Surrogate-model predictions

According to estimated r2SCAN+rVV10, Zr3Al3C5 (0001) grown on YP (100) has a work of separation (WoS) of 1.6 J/m^2.
According to estimated r2SCAN+rVV10, Ru2B3 (10-10) grown on Au (110) has a work of separation (WoS) of 3.1 J/m^2.
At the estimated r2SCAN+rVV10 level, LaMg (110) grown on Bi2Al4O9 (010) (remark: this method failed a lab check: work of separation) shows a work of separation (WoS) of 2.7 J/m^2.
At the estimated r2SCAN+rVV10 level, YPt2 (111) grown on GaPO4 (0001) (remark: this method failed a lab check: work of separation) shows a work of separation (WoS) of 3.3 J/m^2.
According to estimated r2SCAN+rVV10, ScSe (100) grown on As2O5 (100) (remark: this method failed a lab check: work of separation) has a work of separation (WoS) of 3 J/m^2.
According to estimated r2SCAN+rVV10, Ta5B6 (010) grown on Ag (100) has a work of separation (WoS) of 2.8 J/m^2.
At the estimated r2SCAN+rVV10 level, Fd-3m TiW(100) [bcc (100)] on P6/mmm YCu5(10-10) shows a work of separation (WoS) of 3.4 J/m^2.
According to estimated r2SCAN+rVV10, Fm-3m LaMg3(100) on P63/mcm Ti5Si3(10-10) has a work of separation (WoS) of 2.3 J/m^2.